Q: What does ML-r2SCAN give for AGS (space group #4)?
A: The phonon free energy F_ph(298 K) is -24 meV per atom.

Task: estimate the ML-r2SCAN result for LaMg2Nb2Ge3Sb5Rh2 (space group Cc).
Answer: m_h* (DOS) 1.35 m0

Q: What does ML-r²SCAN+rVV10 give for Rb4Al3Cd3In3Te8Se12 (space group #2)?
A: The c_V(298 K) is 0.254 J/g·K.

Q: What does ML-r2SCAN give for Rh3Zn4 (space group #166)?
A: The universal anisotropic index is 1.00.

Q: What does ML-r²SCAN+U give for Zn2Al3GaO8 (space group #166)?
A: The universal anisotropic index is 0.66.

Q: What does ML-r2SCAN give for SrScRh2In (space group #119)?
A: The position of the lowest plasmon resonance is 10.9 eV.

Q: What does ML-r2SCAN give for LaCdAl (space group C2/m)?
A: The second-order elastic constant C12 is 35 GPa.

Q: What does ML-HSE06 give for UTeO6 (space group P21/c)?
A: The normal-incidence reflectance below the band gap is 0.116.

Task: estimate the ML-r²SCAN+U result for FrFeMo2O8 (space group #147).
Answer: maximum atomic magnetic moment μ_max 4.1 Bohr magnetons

Q: What does ML-r²SCAN with HSE06 band edges give for tin incorporated on the gallium sublattice in MgGa2SiAs4 (space group #121) (in the growth regime where the defect forms most readily) (remark: further charges may be stable)?
A: The energy of formation for net charge 0 with the electron chemical potential at the VBM is 0.97 eV.

Task: estimate the ML-HSE06 result for zinc orthotitanate (space group #58).
Answer: index of refraction (n) 2.14

Q: What does ML-r²SCAN+rVV10 give for a tetragonal MgF2(110)/rhombohedral Bi(01-12) stack, fit 3?
A: The shortest interatomic distance across the interface is 2.95 Å.

Task: estimate the ML-r2SCAN result for La10Al5Zn11Ni2 (space group #127).
Answer: transverse speed of sound 2.19 km/s

Q: What does ML-DD-RSH-CAM give for O vacancy in C6H11N2O4P (space group P-1) (remark: further charges may be stable)?
A: The (+/0) CTL below the CBM is 4.41 eV.

Task: estimate the ML-HSE06 result for Sn3GeSb3Ru5O24 (space group #25).
Answer: normal-incidence reflectance below the band gap 0.185

Q: What does ML-r2SCAN give for SrNiPtAl5 (space group Imm2)?
A: The volume-specific absorption cross-section σ_abs/V of a small sphere in H₂O (400–700 nm) is 16.2 μm²/μm³.

Task: estimate the ML-r2SCAN result for Rh2Pd3CuIn2 (space group #156).
Answer: second-order elastic constant C33 263 GPa

Q: What does ML-r²SCAN+rVV10 give for a cubic SrS(100)/orthorhombic Ca2Si(001) stack?
A: The interfacial dipole energy is -0.67 eV.

Q: What does ML-r2SCAN give for Fe8Si20Ni21 (space group #194)?
A: The maximum atomic magnetic moment μ_max is 2.36 Bohr magnetons.

Q: What does ML-r²SCAN+rVV10 give for Hf15Th15Te32 (space group #156)?
A: The ε_2 at 5 eV excluding the intraband (Drude) term is 10.3.

Task: estimate the ML-r2SCAN result for MgZrAuAg (space group #47) (remark: probably metallic, and in good metals electrons carry most of the heat).
Answer: minimum lattice thermal conductivity 0.637 W/(m·K)

Q: What does ML-r2SCAN give for LaHfAlAs3 (space group P21/m)?
A: The formation enthalpy with spin-orbit coupling is -1.10 eV/atom.

Task: estimate the ML-r²SCAN with HSE06 band edges result for Al on In's site in PrInO3 (space group Pnma) (in the growth that favours it most) (remark: further charges may be stable).
Answer: energy of formation for net charge -1 with the electron chemical potential at the VBM 5.39 eV

Q: What does ML-r²SCAN+rVV10 give for HfRe2Te2H3SeBr3 (space group #2)?
A: The hole effective mass along c is 1.71 m0.